Learned estimates of DFT results:

Within ML-r²SCAN, Y12Ag3Ge3Se11S3 (P-3m1, no. 164) is found to have a resistivity ρ at 300 K of 82 μΩ cm. Within ML-r²SCAN, Ca5Al3Sn3Au2 (P63/mmc) is found to have an ωp of 2.1 eV. GeS2 (P-3m1, no. 164) was studied in ML-HSE06+D3, where its low-frequency dielectric constant equals 17. Within ML-r²SCAN+rVV10, an orthorhombic RuB2(100)/cubic CeO2(110) stack (remark: this method failed a lab check) is found to have a work per unit area to separate the interface into two free surfaces of 2.0 J m⁻².